Within ML-r²SCAN, Nb3Li3TeO12 in R3, #146 is found to have an estimated dE_g^dir/d ln V of -3.83 eV.
KTi4HO9 in Immm was studied in ML-r²SCAN, where its estimated dE_g^dir/d ln V equals -1.49 eV.
Within ML-r²SCAN, ordered HgHf0.5Ti0.5S3 in R-3m, #166 is found to have an estimated dE_g^dir/d ln V of 1.45 eV.
WZn3O6 in P21/m, #11 was studied in ML-r²SCAN, where its estimated dE_g^dir/d ln V equals 0.57 eV.
Within ML-r²SCAN, CaGe2O5 in P-1, #2 is found to have an estimated dE_g^dir/d ln V of -7.99 eV.
Within ML-r²SCAN, Au2ZrCl12 in P-43m, #215 is found to have an estimated dE_g^dir/d ln V of 0.33 eV.
SrMn2Te3 in C2/m was studied in ML-r²SCAN+rVV10, where its estimated dE_g^dir/d ln V equals 2.60 eV.
LuPO3 in Pnma was studied in ML-r²SCAN+U, where its estimated dE_g^dir/d ln V equals 0.74 eV.